Estimated by a model fitted to DFT

formula, space group, case, theory, remark, result
HfO2, Pca21, As on Hf's site next to Sr on Hf's site, ML-predicted HSE06, shallow levels aren't counted, charge-state transition level (3-/5-) referenced to the VBM 5.16 eV
wurtzite gallium(III) nitride, -, Co–Mg defect pair (Co(i)–Mg(Ga)), ML-HSE06, shallow levels aren't counted, charge-state transition level (+/0) referenced to the VBM 1.94 eV